Approximate values from a learned model (not first-principles results)

| formula | space group | case | functional | remark | result |
|---|---|---|---|---|---|
| trigonal Sc2Ta7C8 | P-3m1, trigonal | - | ML-r²SCAN | - | formation energy -0.8 eV per atom |
| In0.75Ga0.25As/AlAs0.0625Sb0.9375 on GaSb(110) | - | - | ML-HSE06 with spin–orbit coupling | this method failed a lab check | hole barrier from the first layer into the second -0.1 eV |
| Sb3Cu2 | R-3m | neutral Sb vacancy, Sb-rich | ML-r²SCAN | - | formation energy 0.6 eV |
| trigonal Al2Ti4N3 | P-3m1, trigonal | - | ML-r²SCAN | - | plasma frequency 3.2 eV |
| monoclinic Cu2HfO3 | P2_1, monoclinic | - | ML-r²SCAN+U | - | static dielectric constant 15 |
| tetragonal CoNiRh4Ga2 | P4/mmm, tetragonal | (111) surface plane | ML-r²SCAN | - | work function 4.5 eV |
| CdTe/Mg0.25Cd0.75Te heterojunction, strained to Zn0.375Cd0.625Te (001) | - | - | ML-HSE06 with spin–orbit coupling | this method failed a lab check | electron barrier from the first layer into the second 0.2 eV |
| orthorhombic Y2TiO5 | Pnma, orthorhombic | fluorine on the oxygen site (FO), under the most favorable growth conditions for the defect | ML-r²SCAN with HSE06 band edges | further charges may be stable | formation energy with Fermi level in mid gap -1.2 eV |
| Ge46As24S30 glass (at.%) | - | - | ML-r²SCAN+rVV10 | a learned potential made the glass | density 4.2 g/cm³ |
| orthorhombic ZrVO | Amm2, orthorhombic | - | ML-r²SCAN | - | shear modulus 98 GPa |
| cubic Ca4Cd3Pb | Im-3m, cubic | (211) surface plane | ML-RPBE | - | adsorption energy of C by RPBE 3.2 eV |
| Ca5SrO6 | C2/m | - | ML-r²SCAN | - | formation energy -3.2 eV per atom |